Estimates from a network trained on simulations for materials that may not exist (not simulated directly).

ML-r²SCAN+rVV10 run on HgS (mercury sulfide) (F-43m), (110) surface plane finished: E_vac − E_VBM = 5.72 eV
ML-r²SCAN+rVV10 run on Ba3ZrSc3Te8 (R-3m) finished: predicted energy gap = 0.00 eV